Values estimated by a neural network for possibly hypothetical materials:

* Pnma IrGe(001) on Cmce Bi2TeO6(010): ML-r2SCAN+rVV10 with HSE06 band edges (remark: this method failed a lab check) barrier height Φ_Bn 0.40 eV